| formula | functional | W_ad (unrelaxed) [J/m^2] |
|---|---|---|
| nickel disilicide (111)/1L bismuth oxybromide contact | ML-r2SCAN+rVV10 | 0.27 |
| platinum(110)/1L molybdenum ditelluride contact | ML-r2SCAN+rVV10 | 1.77 |
| copper(110)/1L molybdenum disulfide contact | ML-r2SCAN+rVV10 | 1.13 |
| 1T-TaS2/1L phosphorene contact | ML-r2SCAN+rVV10 | 0.31 |